All values below are estimates from a machine-learned model of what the named method would give, not calculations or measurements. Some random noise has been added.

Evaluating the relaxed work of separation for Si-ended X1 oxyorthosilicate-type La2SiO5(010) covered first with Cl at a dose of 7.3e14 cm^-2 and then with Nb(110) (remark: not checked against measurements) with estimated r2SCAN gives 0.2 J/m².
The relaxed work of separation obtained with estimated r2SCAN+rVV10 for Fe2P-type Pd2Si(10-11) covered first with 0.33 ML of N and then with Cu(111) (remark: this method has passed no lab check, and failed one on pairs that react) is 2.65 J/m2.
We consider an interface holding C at a dose of 8.4e14 cm^-2 between Cr(110) and rock salt-type VN(110) (remark: not checked against measurements), for which the estimated r2SCAN work of separation after relaxation is about 2.7 J/m².
Checked the estimated r2SCAN+rVV10 work of separation after relaxation for Au(001) bonded to YF3(111) (β-YF3 structure) with a sheet density of 4.2e14 Al atoms per cm² in between (remark: this method failed a lab check: a work of adhesion's change between two substrates) and got about 1.0 J/m2.
For the Sb(0001)-on-W2B(101) (CuAl2 structure) interface carrying 1.2e15 F atoms per square centimetre (remark: not checked against measurements), we find the estimated r2SCAN relaxed separation work (lower of the values for leaving the impurity on the film or on the substrate) to be about 0.03 J/m².
The predicted relaxed work of adhesion for Hf(0001) on Fe2P-type Pd2Si(11-21) with 0.75 ML of O between them (remark: this method has passed no lab check, and failed one on pairs that react), using estimated r2SCAN+rVV10, is 2.4 J/m².
The short answer is that the estimated r2SCAN relaxed film-substrate work of separation for TiAl(101) deposited over Mg at an areal density of 13.7 nm^-2 on TaN-ended ε-Fe2N-type Ta2N(11-21) (remark: not checked against measurements) is 1.54 J/m2.
Based on estimated r2SCAN+rVV10, the relaxed work of adhesion for Nb(110) in contact with β-YF3-type YF3(010) across an interface containing S at a coverage of 0.92 ML (remark: this method failed a lab check: a work of adhesion's change between two substrates) is estimated at about 0.4 J/m2.
Note that the estimated r2SCAN+rVV10 interfacial work of separation for the Cr(110)/bixbyite-type Y2O3(110) interface after the addition of 7.6e14 Cr atoms per square centimetre (remark: this method failed a lab check: a work of adhesion's change between two substrates) is 2.11 J/m².
System: Sn(100) bonded to Ta-ended Ta2N(0001) (ε-Fe2N structure) with 2.5 atoms of Cl per square nanometre in between (remark: this method has passed no lab check, and failed one on pairs that react); functional: estimated r2SCAN+rVV10; relaxed work of adhesion: 2.22 J/m².
Using estimated r2SCAN, we find that the impurity-modified work of separation for Ta(110) in contact with rock salt-type TiN(110) across an interface containing 7.9 N atoms per square nanometre (remark: not checked against measurements) is 2.5 J/m².
For Zn(0001) deposited over B at 0.41 monolayer coverage on LaScO3(100) (orthorhombic perovskite structure) (remark: not checked against measurements), estimated r2SCAN gives the interfacial work of separation as 1.2 J/m2.
